Estimates, from a fitted model

Columns: ML-estimated band gap [electron volts]; ML-estimated polycrystalline shear modulus [GPa]; ML-estimated highest optical mode frequency [cm⁻¹]; ML-estimated Debye temperature θ_D [kelvin]; ML-estimated enthalpy of formation [eV/atom]
Br5HgTl3 is 2.75 7.2 151 102 -0.79
BaNa2Sb2Zn [Pmc21] is 0.62 19.0 211 216 -0.69
AsCr10Er2KSe23 is 0.59 27.8 304 240 -0.8
Br2Ca2CuS2 [I4/mmm] is 1.51 16.4 372 226 -1.7
FeO6Tb3 is 2.69 67 660 427 -3.3
As3RbSi2 is 1.24 15.9 473 223 -0.37
Hf0.01Zr0.99O2 is 5.35 96 745 585 -3.8
LiSe3SnTl is 1.46 11.6 344 157 -0.65
Fe0.39Cu0.61Cr2S4 is 0.75 39.0 391 374 -0.8
phosphine [P212121] is 6.18 3.82 2855 233 0.01
yttrium(III) selenide is 2.22 25.8 224 246 -2.1
NbO7RbW2 is 1.11 78 858 405 -2.4
FeTi0.94Ga0.06F6 is 2.26 21.5 653 339 -3.1
BFe3O7Se2Tb2 is 1.61 41.6 1048 347 -2.3
CoS3Sr2 is 1.51 26.2 365 281 -1.7
Bi8I2O11 is 2.56 22.5 584 183 -1.2
Yb4I1.8Cl4.2O is 1.92 19.7 381 185 -2.6
Cd4As2Br1.2Cl1.8 is 1.93 13.7 265 169 -0.70
Zn2InAgS4 is 2.28 23.5 343 266 -0.76
Ni3P2S8 is 1.72 19.8 638 256 -0.42
Tl0.95In0.9Sn0.05Se2 is 1.50 14.2 227 148 -0.56
BaCuScSe3 is 1.64 30.4 238 246 -1.7
BiLuO9W2 is 3.25 47.9 943 311 -2.4
Be4C6Cs4.5O19Rb1.5 is 6.47 17.0 1560 277 -2.2
Ba0.18Sr2.82N0.92O0.06Sb is 1.17 35.8 317 276 -1.1
Cs2AgBiBr5.86I0.14 is 2.16 8.8 178 136 -1.3
Bi2I3V4 is 0.76 17.6 264 155 -0.38
Ca5NbSb5 is 0.69 24.4 262 239 -1.0
MoSe0.5Te1.5 is 1.09 30.7 318 219 -0.42
Zn5.8GaSi0.2O8 is 3.25 48.3 689 439 -1.9
Cd2.76Zn0.24As2 is 0.29 20.6 221 192 -0.14
Cd0.3Sr0.7Se [F-43m] is 2.59 23.3 183 221 -1.8